- P-3m1 Pr2O2S(0001) on I41/amd BaCu2O2(100): ML-r²SCAN+rVV10 (remark: this method failed a lab check) ideal work of separation (W_sep) 0.97 J m⁻²
- amorphous In42Hf40Sn18 oxide: ML-r²SCAN (remark: a learned potential made the glass) dielectric constant κ (static) 17.0